# ML estimates for materials that may not exist

- Ge0.6Pr0.4O1.8/GaN insulator-semiconductor interface: ML-r2SCAN with hybrid band edges (remark: a learned potential made the glass; this method failed a lab check; 4f levels left out) electron barrier 1.4 eV
- B0.6Sm0.4O1.5/3C-SiC insulator-semiconductor interface: ML-r2SCAN with hybrid band edges (remark: a learned potential made the glass; this method failed a lab check; 4f levels left out) electron barrier 3.4 eV
- amorphous Si1O1.71N0.19 on InP: ML-r2SCAN with hybrid band edges (remark: a learned potential made the glass; this method failed a lab check) electron barrier 4.3 eV
- amorphous Si0.6Ga0.4O1.8 on Si: ML-r2SCAN with hybrid band edges (remark: a learned potential made the glass; this method failed a lab check) electron barrier 1.3 eV